Values estimated by a neural network.

1. CuMnPO4 in Cmcm, orthorhombic: ML-r²SCAN+U estimated band gap 1.9 eV
2. cubic BaZrO3(110) deposited on tetragonal Sr2TiO4(110): ML-r²SCAN+rVV10 with HSE06 band edges valence offset (film less substrate) -0.3 eV
3. F-43m NbFeSb(110) on P63/mmc Ru(10-11), fit 3: ML-r²SCAN+rVV10 (remark: this method failed a lab check) work of separation 4.8 J/m²
4. Li(C2H5O2F)(FO3) in Cc: ML-DFT-r2SCAN estimated band gap 5.4 eV
5. AlP/In0.1875Al0.6875Ga0.125As0.125Sb0.875 heterostructure, (110) orientation, at the in-plane lattice constant of InP: ML-HSE06 + spin-orbit coupling (remark: this method failed a lab check) hole barrier from the first layer into the second -1.2 eV
6. LiCaP in Pnma, orthorhombic, (101) surface: ML-DFT-r2SCAN surface energy 0.9 J/m2
7. amorphous C70Mg17Si13 oxynitride with 20% N: ML-DFT-r2SCAN (remark: a learned potential made the glass) static dielectric constant 6.2
8. Al2AsP in R3m, rhombohedral, vacancy on the P sublattice (VP): ML-DD-RSH-CAM (remark: further charges may be stable) transition level above valence band (+1/0) 1.5 eV
9. CoAl(110) deposited on SnO(001): ML-r²SCAN+rVV10 with HSE06 band edges electron barrier -0.2 eV
10. Cu4Au2Al in Cmmm, orthorhombic, (100) surface: ML-DFT-r2SCAN work function 4.7 eV
11. Pd2RhGa in Fm-3m, cubic, (110) surface: ML-DFT-r2SCAN work function 4.8 eV
12. Na2LiBiO4 in P42/mnm, tetragonal, neutral vacancy on the O sublattice (VO), in the oxygen-rich limit: ML-r²SCAN+rVV10 formation energy 1.7 eV
13. Si32.5La3.6O51.1N12.8 glass: ML-DFT-HSE06 (remark: a learned potential made the glass) estimated gap with tail states 4.7 eV
14. BL ScCd: ML-r²SCAN+rVV10 (remark: this method failed a lab check) work of separation 0.38 J/m²
15. Fe2Be in I4/mcm, tetragonal, (332) surface: ML-DFT-PBEsol work function 4.7 eV
16. AlGaSb (Al content 68.75%)/InGaSb (In content 18.75%) heterostructure, (110) orientation, at the in-plane lattice constant of AlSb: ML-HSE06 + spin-orbit coupling (remark: this method failed a lab check) electron barrier from the first layer into the second -0.6 eV
17. Sm3InC in Pm-3n, cubic: ML-DFT-r2SCAN plasma frequency 1.1 eV
18. Y2OS2 in P21/c, monoclinic, Cl replacing O (ClO), in the growth regime where the defect forms most readily: ML-r²SCAN with HSE06 band edges (remark: further charges may be stable) formation energy with Fermi level in mid gap 1.1 eV
19. Mg3W6O14 in P42/mcm, tetragonal: ML-r²SCAN+U shear modulus 67 GPa
20. TiAl(101) deposited on corundum-type In2O3(11−20): ML-r²SCAN+rVV10 with HSE06 band edges electron barrier -0.7 eV
21. hafnium aluminum strontium oxide glass (Hf0.75Al0.19Sr0.06O1.845): ML-r²SCAN with HSE06's shift (remark: a learned potential made the glass; this method failed a lab check) estimated Tauc gap 5.6 eV
22. cubic Mg2Sn(111) deposited on cubic SrF2(111): ML-r²SCAN+rVV10 with HSE06 band edges valence offset (film less substrate) 7.0 eV
23. AgSnF6 in P31m, trigonal: ML-r²SCAN+rVV10 hole mass 6 m_e
24. ScHf4Ru5 in P4/mmm, tetragonal: ML-DFT-r2SCAN formation energy -0.8 eV/atom